molybdenum ditelluride monolayer on a zinc(0001) electrode | ML-r2SCAN+rVV10 with HSE06 band edges (remark: this method failed a lab check) | n-type Schottky barrier height 0.49 eV
Cr in Im-3m, dilute Sr solute | ML-DFT-r2SCAN | E_sol relative to the pure solute element 5.48 eV
largely disordered BeHf–amorphous hafnium silicate interface | ML-DFT-r2SCAN (remark: a learned potential made the glass) | unrelaxed work of separation 3.33 J m-2
Ca2CoRhN2 (calcium cobalt rhodium nitride) in Pmmm, neutral v_N center, N-rich | ML-DFT-r2SCAN | defect formation energy 2.98 eV